Estimated by a model fitted to DFT

With ML-estimated r²SCAN+rVV10, we obtain for Fm-3m LaMg3(110) on Fm-3m NbC(100) a W_sep of 2 J m-2.